PtS in bilayer form was studied in ML-r²SCAN+rVV10 (remark: this method failed a lab check), where its interlayer separation energy equals 0.544 J m-2.
TaSe2 in bilayer form was studied in ML-r²SCAN+rVV10 (remark: this method failed a lab check), where its interlayer separation energy equals 0.359 J m-2.
Within ML-r²SCAN+rVV10, ZnBr2 in bilayer form (remark: this method failed a lab check) is found to have an interlayer separation energy of 0.189 J m-2.
HfGaBr in bilayer form was studied in ML-r²SCAN+rVV10 (remark: this method failed a lab check), where its interlayer separation energy equals 0.297 J m-2.
Within ML-r²SCAN+rVV10, bilayer AcTe2Se (remark: this method failed a lab check) is found to have an interlayer separation energy of 0.361 J m-2.
Within ML-r²SCAN+rVV10, VBr2 in bilayer form (remark: this method failed a lab check) is found to have an interlayer separation energy of 0.205 J m-2.
bilayer TaMoSe4 was studied in ML-r²SCAN+rVV10 (remark: this method failed a lab check), where its interlayer separation energy equals 0.368 J m-2.
TaNi2Se2 in bilayer form was studied in ML-r²SCAN+rVV10 (remark: this method failed a lab check), where its interlayer separation energy equals 0.369 J m-2.
bilayer Sr2FeO3Br was studied in ML-r²SCAN+rVV10 (remark: this method failed a lab check), where its interlayer separation energy equals 0.324 J m-2.
bilayer NbCo2Te3 was studied in ML-r²SCAN+rVV10 (remark: this method failed a lab check), where its interlayer separation energy equals 0.346 J m-2.
Within ML-r²SCAN+rVV10, KN3H3O3 in bilayer form (remark: this method failed a lab check) is found to have an interlayer separation energy of 0.342 J m-2.
TaSe2Br2 in bilayer form was studied in ML-r²SCAN+rVV10 (remark: this method failed a lab check), where its interlayer separation energy equals 0.231 J m-2.
Within ML-r²SCAN+rVV10, CrAgP2S6 in bilayer form (remark: this method failed a lab check) is found to have an interlayer separation energy of 0.252 J m-2.
Within ML-r²SCAN+rVV10, BiSe2 in bilayer form (remark: this method failed a lab check) is found to have an interlayer separation energy of 0.338 J m-2.
Within ML-r²SCAN+rVV10, NbIrS4 in bilayer form (remark: this method failed a lab check) is found to have an interlayer separation energy of 0.346 J m-2.
Within ML-r²SCAN+rVV10, NbRuTe4 in bilayer form (remark: this method failed a lab check) is found to have an interlayer separation energy of 0.372 J m-2.
Within ML-r²SCAN+rVV10, bilayer CuBr(OH) (remark: this method failed a lab check) is found to have an interlayer separation energy of 0.389 J m-2.
NbMoTe4 in bilayer form was studied in ML-r²SCAN+rVV10 (remark: this method failed a lab check), where its interlayer separation energy equals 0.374 J m-2.
Within ML-r²SCAN+rVV10, Ta2AgF12 in bilayer form (remark: this method failed a lab check) is found to have an interlayer separation energy of 0.259 J m-2.
ZrNbSe4 in bilayer form was studied in ML-r²SCAN+rVV10 (remark: this method failed a lab check), where its interlayer separation energy equals 0.339 J m-2.
(IO)2SO4 in bilayer form was studied in ML-r²SCAN+rVV10 (remark: this method failed a lab check), where its interlayer separation energy equals 0.266 J m-2.
TiO2 in bilayer form was studied in ML-r²SCAN+rVV10 (remark: this method failed a lab check), where its interlayer separation energy equals 0.380 J m-2.
Within ML-r²SCAN+rVV10, GeP2S6 in bilayer form (remark: this method failed a lab check) is found to have an interlayer separation energy of 0.259 J m-2.
NbWSe5 in bilayer form was studied in ML-r²SCAN+rVV10 (remark: this method failed a lab check), where its interlayer separation energy equals 0.368 J m-2.